These calculated values have been blurred a little, so none is exact

With approximate HSE06 hybrid DFT, we obtain for the (Va(Ga) + F(i)) complex in wurtzite GaN (P6_3mc) (remark: v_Ga–F_i(-4) may not be converged; v_Ga–F_i can rearrange into a lower defect) a (2-/4-) level relative to the valence band maximum of 3 eV.

With approximate HSE06 hybrid DFT, we obtain for the (Al(Hf) + Sr(Hf)) complex in o-HfO2 (Pca2_1) (remark: the host may rearrange around Al_Hf–Sr_Hf(0)) an E_bind for (Al(Hf)-Sr(Hf))^{0} formed from Al(Hf)^{0} + Sr(Hf)^{0} (energy cost of separating the pair) of 1.7 eV.